| Formula | Symmetry | Case | Method | Median phonon group velocity (heat-carrying modes) [km/s] |
|---|---|---|---|---|
| In₂Ga₂SbAs₃ | Cm | at 300 K | ML-r2SCAN+rVV10 | 2.2 |
| V2O5 | P21/m | at 300 K | ML-r2SCAN+U | 3.4 |
| NaErMgWO₆ | P2₁ | at 300 K | ML-r2SCAN | 3.0 |
| BaTiGe3O9 | P-6c2 | at 300 K | ML-r2SCAN | 2.4 |